{"formula": "HgNbF7", "sg": "C2/m, #12", "case": "Se substituting for F", "xc": "ML-r²SCAN with HSE06 band edges", "remark": "further charges may be stable", "charge-state transition level (0/-) referenced to the VBM [eV]": 3.70}
{"formula": "Ag (001)/SrSnO3 (001) interface", "xc": "ML-r²SCAN+rVV10 with HSE06 band edges", "ΦBn [eV]": 0.44}